# Learned estimates of DFT results for materials that may not exist

Formula, Symmetry, Theory, Result
tetragonal SrTiO₃, "I4/mcm, #140", ML-r²SCAN, ion-clamped dielectric constant (r²SCAN) 5.62
orthorhombic Na₂ThMoO₆, "Cmc2₁, #36", ML-r²SCAN, ion-clamped dielectric constant (r²SCAN) 3.24
tetragonal Sb₄Mo₄O₁₁, "P4, #75", ML-r²SCAN, ion-clamped dielectric constant (r²SCAN) 9.0
rhombohedral Na₂Ni₂Mo₃O₁₂, "R3, #146", ML-HSE06, high-frequency dielectric constant ε∞ 3.26
monoclinic Li₁₀Sc₃Ni₂Bi₃O₁₇, "P2₁/m, #11", ML-r2SCAN+U and HSE06, high-frequency dielectric constant ε∞ 4.45
trigonal CaS₂O₆F₂, "P-3, #147", ML-HSE06, high-frequency dielectric constant ε∞ 2.07
orthorhombic BaY₂Se₃S, "Fddd, #70", ML-r2SCANh, high-frequency dielectric constant ε∞ 5.41
FeV2O6, C2/m, ML-HSE06, high-frequency dielectric constant ε∞ 5.21
monoclinic Sn₂GaSbSe₅, "P2/c, #13", ML-HSE06, high-frequency dielectric constant ε∞ 11.0
rhombohedral Ba₂PbB₆O₁₂, "R-3c, #167", ML-HSE06, high-frequency dielectric constant ε∞ 2.84
monoclinic CsSeOF₃, "P2₁, #4", ML-r²SCAN, ion-clamped dielectric constant (r²SCAN) 2.27
trigonal CdSc₂S₄, "P3m1, #156", ML-r²SCAN, ion-clamped dielectric constant (r²SCAN) 6.53